Surrogate-model predictions

At the ML-HSE06 level, an As_Se substitution paired with an extra, interstitial K atom in zinc-blende ZnSe shows a binding energy of the pair in charge state +1 of 0.26 eV.

At the ML-estimated HSE06 level, one Al atom in place of a host Ge atom immediately neighbouring a vacant Si site in zinc-blende SiGe (an ordered alloy) (remark: shallow levels aren't counted) shows a 0/-1 thermodynamic level (from VBM) of 0.4 eV.

According to ML-r2SCAN, Al-site Hf with an adjacent Al vacancy in Al (Fm-3m) (fcc) has a migration barrier of 1.6 eV.

According to ML-predicted HSE06, the B_Si-C_Si pair in β-Si3N4 has a binding energy (positive if they attract) (between neutral defects) of 0.92 eV.

At the estimated HSE06 level, a Co_i interstitial paired with a Co atom at an interstitial site in c-In2O3 shows a binding energy for Co_i(+1) + Co_i(+1) → Co_i–Co_i(+2) of -0.16 eV.

According to estimated r2SCAN, the -1 state of the H interstitial in InGaAs2 (ordered zinc-blende) has a migration barrier of 0.72 eV.

According to ML-estimated HSE06, Cr at an interstitial site immediately neighbouring substitutional Ti on the Al site in alpha-Al2O3 (R-3c) (remark: shallow levels aren't counted) has an energy of the 0/-1 transition above the valence band top of 6.25 eV.

According to estimated HSE, B incorporated on the Ga sublattice adjacent to the vanadium interstitial in cubic GaAs has an Eb (EF at the VBM, > 0 is attractive) of 0.17 eV.

At the estimated HSE06 level, interstitial Cl next to interstitial Cl in cuprite (Cu2O) (remark: shallow levels aren't counted) shows a ε(0/-1) − E_V of 1.49 eV.

According to ML-predicted HSE06, a nearest-neighbor pair of a vacant Si site and Al substituting for Si in silicon has a binding energy (positive if they attract) (Al_Si(-1) + v_Si(+2) → Al_Si–v_Si(+1)) of 1.73 eV.

At the ML-HSE06 level, the nearest-neighbour configuration of interstitial H and substitutional S on the O site in zircon-type HfSiO4 shows a binding energy with the Fermi level at mid-gap of 0.47 eV.

At the estimated HSE06 level, migration of interstitial magnesium in C (Fd-3m) (diamond-cubic, charge 0) shows a migration energy of 1.86 eV.

According to ML-predicted HSE06, the F-on-S substitution and the Ti_W substitutional defect side by side in bulk 2H-WS2 has a binding energy (positive if they attract) (between neutral defects) of 1.87 eV.

At the ML-predicted HSE06 level, Ni on Hf's site next to interstitial vanadium (V, which isn't a vacancy) in monoclinic HfO2 (P21/c) (remark: shallow levels aren't counted) shows a transition level ε(1-/2-) measured from the VBM of 4.41 eV.

At the surrogate r2SCAN level, Ba substituting C and migrating via a C vacancy in the -2 charge state in SiC (4H) shows an energy barrier for diffusion (excluding formation) of 4.84 eV.

According to ML-HSE06, one Lu atom in place of a host Al atom immediately neighbouring Hf substituting for Al in rhombohedral LaAlO3 (R-3c) has a neutral binding energy of 0.06 eV.